Estimated by a model fitted to DFT

- zinc-blende GaAs, C in place of one Ga atom next to Nb in place of one Ga atom: surrogate HSE06 pair binding energy at total charge +1 0.27 eV
- In0.5Ga0.5As, with In and Ga in alternate (001) planes (the real alloy is mostly random), Re on In's site next to Sn on In's site: ML-estimated HSE06 stabilization energy of the pair in Re_In(+1) + Sn_In(+1) → Re_In–Sn_In(+2) -0.25 eV
- zinc-blende SiGe in F-43m, first-neighbour pair formed by substitutional Be on the Ge site and an interstitial F atom, an ordered alloy: ML-estimated HSE06 association energy for Be_Ge(-2) + F_i(+1) → Be_Ge–F_i(-1) 1.48 eV
- diamond (C), pair made of substitutional Re and vanadium in an interstitial position: estimated HSE06 binding energy (positive if they attract) (Re_C(+2) + vanadium_i(+1) → Re_C–vanadium_i(+3)) 0.27 eV
- bixbyite In2O3, Cu_In-V_In pair: ML-estimated HSE06 binding energy (positive if they attract) (Cu_In(0) + v_In(+2) → Cu_In–v_In(+2)) 1.13 eV
- wurtzite AlN, substitutional Mn on the Al sublattice beside Cl at a N site: ML-predicted HSE06 binding energy of the complex formed via Cl_N(+2) + Mn_Al(0) → Cl_N–Mn_Al(+2) 0.57 eV
- monoclinic ZrO2, Cu_Zr substitutional defect as a nearest neighbour of Ga substituting for Zr: ML-HSE06 pair binding energy for a Fermi level at the host's own trapped hole's level 0.66 eV
- h-BN in P63/mmc, nearest-neighbor pair of a Na_i interstitial and an extra, interstitial hydrogen atom: ML-HSE06 neutral-state association energy 4.55 eV
- α-quartz SiO2 in P3221, complex of an extra, interstitial Be atom and a K atom at an interstitial site: estimated HSE06 pair binding energy at total charge +3 -1.49 eV
- elemental silicon, defect pair of a vanadium interstitial defect and a substitutional Be dopant: surrogate hybrid DFT (HSE06) binding energy (positive if they attract) (Be_Si(-2) + vanadium_i(+2) + h⁺ → Be_Si–vanadium_i(+1)) 2.18 eV
- InGaZnO4 in P2/m, one Be atom in place of a host Zn atom paired with Si substituting for Zn at nearest-neighbour distance, an ordered alloy: ML-HSE06 energy gain upon Be_Zn(0) + Si_Zn(+2) → Be_Zn–Si_Zn(+2) 0.15 eV
- rock-salt MgO, V_O-Fe_i complex: ML-HSE06 defect-pair binding energy for v_O(+1) + Fe_i(+2) → v_O–Fe_i(+3) -0.15 eV
- β-Ga2O3, Mg_Ga-Cu_i pair: ML-predicted HSE06 complex binding energy, Mg_Ga(-1) + Cu_i(+2) → Mg_Ga–Cu_i(+1) 1.12 eV
- tetragonal SrTiO3, interstitial Be next to interstitial Ti: surrogate HSE06 binding energy (positive if they attract) (between neutral defects) -0.01 eV
- wurtzite GaN, Ca on the Ga sublattice directly beside Ti substituting for Ga: ML-predicted HSE06 energy lowering upon pairing, Ca_Ga(-1) + Ti_Ga(+1) → Ca_Ga–Ti_Ga(0) 0.73 eV
- bulk 2H-WS2, Mo-on-W substitution directly beside one Re atom in place of a host W atom: ML-predicted HSE06 neutral-state association energy -0.12 eV
- cubic BAs in F-43m, one C atom in place of a host B atom with Ta occupying one B site as its nearest neighbour: ML-HSE06 reaction energy gain for C_B(-1) + Ta_B(0) → C_B–Ta_B(-1) 0.71 eV
- orthorhombic Si2N2O, As_N-N_O pair: ML-estimated HSE06 fixed-charge binding energy (q = -1) 0.03 eV
- 4H-SiC, one Te atom in place of a host C atom in the first coordination shell of a single C atom replacing Si: estimated HSE06 energy released by the reaction C_Si(0) + Te_C(+2) → C_Si–Te_C(+2) 1.45 eV
- α-quartz GeO2 in P3121, In on Ge's site next to Mg on Ge's site: estimated HSE06 binding energy of the pair in charge state +1 1.8 eV
- α-Al2O3, C_Al substitution paired with Li at an Al site: ML-HSE06 pair binding energy at total charge -1 1.63 eV
- HfZrO4 in Pc, complex of arsenic replacing a hafnium atom and substitutional titanium on the zirconium sublattice, an ordered alloy: ML-predicted HSE06 stabilization energy of the pair in As_Hf(-3) + Ti_Zr(-2) → As_Hf–Ti_Zr(-5) -0.43 eV
- monoclinic HfO2 in P21/c, nearest-neighbor pair of a hydrogen interstitial and sodium in place of one hafnium atom: ML-HSE06 binding energy of the complex formed via Na_Hf(-1) + H_i(+1) → Na_Hf–H_i(0) 0.87 eV
- zinc-blende GaP, complex of Cu on the Ga site and Li on the Ga site: ML-estimated HSE06 fixed-charge binding energy for Cu_Ga(0) + Li_Ga(0) → Cu_Ga–Li_Ga(0) 0.65 eV
- rutile TiO2 in P42/mnm, P_Ti-V_Ti complex: surrogate HSE06 binding energy (positive if they attract) (P_Ti(+1) + v_Ti(0) → P_Ti–v_Ti(+1)) 0.4 eV
- rutile SnO2, complex of magnesium at a tin site and magnesium on the tin site: ML-predicted HSE06 energy released by the reaction Mg_Sn(-2) + Mg_Sn(-1) → Mg_Sn–Mg_Sn(-3) -0.1 eV
- fluorite CaF2, Zn on the Ca site beside Na at a Ca site: surrogate HSE06 binding energy (Fermi level at the conduction band's bottom) -0.58 eV
- rhombohedral perovskite LaAlO3, Hf occupying one La site directly beside substitutional Zr on the La site: estimated HSE06 binding energy (positive if they attract) (Fermi level at the valence band's top) 0.11 eV
- germanium, Cl_i-Cl_i complex: estimated HSE06 reaction energy gain for Cl_i(0) + Cl_i(0) → Cl_i–Cl_i(0) 1.04 eV
- zinc-blende ZnSe in F-43m, first-neighbour pair formed by the W_Zn substitutional defect and the Ga_Zn substitutional defect: estimated HSE06 binding energy (positive if they attract) (Ga_Zn(+1) + W_Zn(+2) → Ga_Zn–W_Zn(+3)) -0.57 eV
- zinc-blende CdTe in F-43m, Cl_Te-I_Te pair: ML-estimated HSE06 neutral binding energy -0.13 eV
- zinc-blende GaSb, nearest-neighbor pair of a beryllium atom at an interstitial site and a Br_Sb substitution: ML-estimated HSE06 pair binding energy (Br_Sb(+2) + Be_i(0) → Br_Sb–Be_i(+2)) 0.66 eV